Machine-learning estimates, not calculations

Fd-3m MgRh2O4(100) on Fm-3m PbS(100) by ML-predicted r2SCAN+rVV10 → ideal work of separation 1.63 J/m^2
NdMg₂(111) [Fd-3m] grown on SrMg₂N₂(0001) [P-3m1] by ML-predicted r2SCAN+rVV10 (remark: this method failed a lab check: work of separation) → ideal work of separation 1.55 J/m^2
P4/mmm MnIr(110) on Fm-3m Ca(110) by ML-predicted r2SCAN+rVV10 → ideal work of separation 2.62 J/m^2
Cmc21 MoP2(010) on R-3m BaTiF6(11-20) by ML-predicted r2SCAN+rVV10 (remark: this method failed a lab check: work of separation) → ideal work of separation 0.21 J/m^2
sodium magnesium fluoride (010) [Pnma] grown on indium phosphate (011) [Cmcm] by ML-predicted r2SCAN+rVV10 → ideal work of separation 1.09 J/m^2
dinickel boride (110) [I4/mcm] grown on KHoS₂(10-11) [R-3m] by ML-predicted r2SCAN+rVV10 (remark: this method failed a lab check: work of separation) → ideal work of separation 1.31 J/m^2
dysprosium dihydride (111) [Fm-3m] grown on bismuth oxysulfide (110) [Pnnm] by ML-predicted r2SCAN+rVV10 (remark: this method failed a lab check: work of separation) → ideal work of separation 1.63 J/m^2
Pt₃Sn(111) coating on fluorite-type nickel disilicide (110) by ML-predicted r2SCAN+rVV10 (remark: this method has passed no lab check, and failed one on pairs that react) → ideal work of separation 2.9 J/m^2
Ni₅Ge₃(110) [C2] grown on Sr₂Ru₃O₁₀(100) [C2/m] by ML-predicted r2SCAN+rVV10 → ideal work of separation 2.04 J/m^2
NdCd(100) [Pm-3m] grown on zirconium trisulfide (001) [P2₁/m] by ML-predicted r2SCAN+rVV10 (remark: this method failed a lab check: work of separation) → ideal work of separation 2.64 J/m^2
platinum diselenide (0001) [P-3m1] grown on Sc₅Ge₃(0001) [P6₃/mcm] by ML-predicted r2SCAN+rVV10 → ideal work of separation 2.27 J/m^2
ScNi₂(111) [Fd-3m] grown on HgIn(10-14) [R-3m] by ML-predicted r2SCAN+rVV10 → ideal work of separation 2.46 J/m^2
ruthenium dioxide (100) [P4₂/mnm] grown on AuZn(110) [Pm-3m] by ML-predicted r2SCAN+rVV10 → ideal work of separation 1.95 J/m^2
nickel monoaluminide (110) [Pm-3m] grown on LiZn(110) [Fd-3m] by ML-predicted r2SCAN+rVV10 → ideal work of separation 2.38 J/m^2
Zr₃Te(101) [I-4] grown on NbBO₄(100) [I4₁/amd] by ML-predicted r2SCAN+rVV10 (remark: this method failed a lab check: work of separation) → ideal work of separation 2.01 J/m^2
silicon diselenide (010) [Ibam] grown on strontium oxide (100) [Fm-3m] by ML-predicted r2SCAN+rVV10 → ideal work of separation 0.25 J/m^2